ML-r²SCAN+U predicts that rhombohedral Mn5Cr5Te12O12 in R-3 has an enthalpy of formation of -1.23 eV per atom.
ML-r²SCAN gives orthorhombic Ca2HfV2Zn6 in Ama2 an enthalpy of formation of -0.16 eV per atom.
ML-r²SCAN predicts that NiRh4Zn2Ge in Pca21 has an enthalpy of formation of -0.38 eV per atom.
ML-r²SCAN predicts that tetragonal AcRuGe3 in P-4m2 has an enthalpy of formation of -0.55 eV per atom.
ML-r²SCAN gives monoclinic Al2GeO5 in C2/m an enthalpy of formation of -2.72 eV per atom.
ML-r²SCAN+rVV10 gives rhombohedral Hg3CrO6 in R3m an enthalpy of formation of -0.91 eV per atom.
ML-r²SCAN gives LaAl3 in P-62m an enthalpy of formation of -0.44 eV per atom.
ML-r²SCAN gives tetragonal ZnNi4As2 in P4_2/mnm an enthalpy of formation of -0.20 eV per atom.
ML-r²SCAN gives cubic NaAlCr4S8 in F-43m an enthalpy of formation of -1.14 eV per atom.
ML-PBEsol gives hexagonal Ta7SiPdRhW in P-62m an enthalpy of formation of -0.30 eV per atom.
ML-HSE06 gives orthorhombic K2Pb(SO4)2 in Ima2 an enthalpy of formation of -1.75 eV per atom.
ML-r²SCAN+rVV10 predicts that rhombohedral AgIn5S8 in R-3m has an enthalpy of formation of -0.71 eV per atom.
ML-r²SCAN gives TiFe11Co4Be32 in P2/m an enthalpy of formation of -0.21 eV per atom.
ML-r²SCAN gives monoclinic ZrVGe in C2/m an enthalpy of formation of -0.65 eV per atom.
ML-r²SCAN predicts that tetragonal CaTiAs2 in P4/nmm has an enthalpy of formation of -1.10 eV per atom.
ML-r²SCAN gives CaPd3Au4 in C222 an enthalpy of formation of -0.39 eV per atom.
ML-r²SCAN predicts that orthorhombic Cd16Cu8S3O21 in Cmc2_1 has an enthalpy of formation of -0.98 eV per atom.
ML-r²SCAN predicts that orthorhombic TlCo4B8Mo2 in Immm has an enthalpy of formation of -0.23 eV per atom.
ML-r²SCAN gives tetragonal FePd6Pt in P4/mmm an enthalpy of formation of -0.09 eV per atom.
ML-r²SCAN predicts that monoclinic AgGeAsSe3 in Cc has an enthalpy of formation of -0.16 eV per atom.
ML-r²SCAN+rVV10 gives triclinic Y6CrGe2S14 in P1 an enthalpy of formation of -1.79 eV per atom.
ML-r²SCAN gives monoclinic GaInBN3 in Cc an enthalpy of formation of -0.53 eV per atom.
ML-r²SCAN+rVV10 predicts that monoclinic Cs5ZnBiMo6As6 in Pm has an enthalpy of formation of -0.42 eV per atom.
ML-r²SCAN+U gives monoclinic LaVO4 in C2/m an enthalpy of formation of -3.18 eV per atom.